Estimates from a network trained on simulations for known or invented materials

With ML-r2SCAN+rVV10, we obtain for the (010) surface of Sc2Te2S (space group C2/c) an E_vac − E_VBM of 5.3 eV.